Estimates, from a fitted model

Columns: ML-estimated bulk modulus [GPa]; ML-estimated formation enthalpy [eV atom⁻¹]
LuAl | 75 -0.45
Fe₂.₂Ti₀.₈O₄ | 150 -2.12
BiPd2S5 | 44 -0.34
ZnCrO4 | 77 -1.72
CaO₂Pb | 71 -2.18
CsH₄Y (No. 88) | 20 -0.49
CaFe₄Ge₁₂ | 110 -0.15
TbRh2Al2C | 160 -0.81
AlCsO₁₀SiW₃ | 140 -2.48
Ce5Ge4Pt2 | 78 -1.03
KO₃Os | 140 -1.47
Li₂.₇₃As₀.₇Se₀.₂₇ | 33 -0.91
Al₀.₈₈Fe₀.₁₂O₂H | 130 -2.44
Ni₂Mo₃C₀.₇₄N₀.₂₆ | 330 -0.15
B₄NdS₁₂Sc₃ | 62 -1.36
Na2MgEuFe4As5 | 48 -0.53